The (10-10) face of Ir2Co2Zn9Zr5Y3 in P-3m1 was studied in ML-r2SCAN, where its OH adsorption energy (r2SCAN) equals -2.5 eV.

Within ML-r2SCAN+rVV10, Na4AlAgSnS6 in Imma (temperature: 300) is found to have a lattice contribution to the thermal conductivity at 300 K (directional average, single isotope per element, r2SCAN + BTE) of 1.1 W/(m·K).

amorphous SiSbTeS (atomic ratio Si:Sb:Te:S = 7:8:77:8) was studied in ML-r2SCAN+D3 (remark: a learned potential made the glass), where its formation energy equals 0.0 eV/atom.

Within ML-r2SCAN, CrLi2SeO8 in P2_1/m is found to have an estimated band gap of 1.8 eV.

Within ML-r2SCAN, a largely disordered Lu3Ca/ZrO2 gate stack (remark: a learned potential made the glass; this method failed a lab check) is found to have an effective metal work function of 3.5 eV.

indium in gold at 500 K was studied in ML-r2SCAN, where its Gibbs free energy of grain boundary segregation equals -0.3 eV.

the β-Ga2O3/β-(Al0.625Ga0.375)2O3 heterojunction, (010) orientation, at the in-plane lattice constant of β-In0.25Ga1.75O3 was studied in an ML model of a dielectric-dependent hybrid + spin-orbit coupling (remark: this method failed a lab check), where its ΔE_c (β-Al1.25Ga0.75O3 relative to β-Ga2O3) equals 1.2 eV.

the Ba0.5Ca0.5Sn0.5Ti0.5O3/Na0.5Ag0.5TaO3 heterojunction, (001) orientation, at the in-plane lattice constant of SrZr0.5Ti0.5O3 was studied in an ML model of a dielectric-dependent hybrid + spin-orbit coupling (remark: this method failed a lab check), where its ΔE_c (Na0.5Ag0.5TaO3 relative to Ba0.5Ca0.5Sn0.5Ti0.5O3) equals -0.7 eV.

The (010) face of SrFeF4 in Pc (from the bulk band edges) was studied in ML-r2SCAN+U, where its IP equals 5.2 eV.

Within ML-r2SCAN with HSE06 band edges, the TaPt2–ZnS(001) interface (remark: this method failed a lab check) is found to have an electron Schottky barrier of 1.3 eV.

Within ML-r2SCAN+rVV10, the (100) face of Au4Sc5Pb in I4/m is found to have an electron work function of 3.8 eV.

BaCa3Ti4O12 in Im-3m was studied in ML-HSE06, where its estimated band gap equals 3.5 eV.